Surrogate-model predictions

We ran ML-r²SCAN+rVV10 on a film of Pm-3n Nb3Sn(100) on P-6m2 LiPd(10-10) and found that its work of separation W_sep is 3.21 J m-2.

When P6/mmm NdGa2(0001) on C2/m TaSb2(10-1) is calculated with ML-r²SCAN+rVV10, the work of separation W_sep is 2.13 J m-2.

We ran ML-r²SCAN+rVV10 on a film of P-62m TaN(11-20) on Pm-3m PrMg(110) and found that its work of separation W_sep is 2.82 J m-2.

When LaOCl(001) with an In(101) overlayer is calculated with ML-r²SCAN+rVV10 (remark: this method failed a lab check: a work of adhesion's change between two substrates), the work of separation W_sep is 0.29 J m-2.

We ran ML-r²SCAN+rVV10 on F-43m CuCl(110) on R-3m Bi2GeTe4(0001) and found that its work of separation W_sep is 0.26 J m-2.

When Fm-3m CoSi2(110) on P-4m2 InGaSb2(100) [zincblende (110)] is calculated with ML-r²SCAN+rVV10 (remark: this method failed a lab check: work of separation), the work of separation W_sep is 1.57 J m-2.

We ran ML-r²SCAN+rVV10 on a film of P213 RhSi(100) on F-43m BeS(100) (remark: this method failed a lab check: work of separation) and found that its work of separation W_sep is 1.46 J m-2.

When C2/m Pt3Si(11-1) on Fm-3m NaCl(110) is calculated with ML-r²SCAN+rVV10 (remark: this method failed a lab check: work of separation), the work of separation W_sep is 0.65 J m-2.

We ran ML-r²SCAN+rVV10 on a film of F-43m BeSe(100) on R-3m BaGeF6(01-12) and found that its work of separation W_sep is 0.79 J m-2.

When a film of P4/mmm MnIr(112) on P63/mmc Mg(0001) is calculated with ML-r²SCAN+rVV10, the work of separation W_sep is 2.94 J m-2.

When a film of Pca21 HfO2(100) on I-42m NiSi3P4(102) is calculated with ML-r²SCAN+rVV10, the work of separation W_sep is 1.03 J m-2.

When a film of P4/mmm MnPt(101) on R-3m AgScO2(0001) is calculated with ML-r²SCAN+rVV10 (remark: this method failed a lab check: work of separation), the work of separation W_sep is 1.77 J m-2.

We ran ML-r²SCAN+rVV10 on a film of Pm-3m ThTe(110) on C2/c Nb2O5(100) (remark: this method failed a lab check: work of separation) and found that its work of separation W_sep is 1.91 J m-2.

When Ca-terminated CaTiO3(010) with an Ag(001) overlayer is calculated with ML-r²SCAN+rVV10 (remark: this method failed a lab check: a work of adhesion's change between two substrates), the work of separation W_sep is 0.72 J m-2.

When a film of P4/nmm ZrS(001) on F-43m AlP(100) is calculated with ML-r²SCAN+rVV10 (remark: this method failed a lab check: work of separation), the work of separation W_sep is 0.46 J m-2.

When NiGe(111) with a Zr(0001) overlayer is calculated with ML-r²SCAN+rVV10 (remark: this method has passed no lab check, and failed one on pairs that react), the work of separation W_sep is 3.71 J m-2.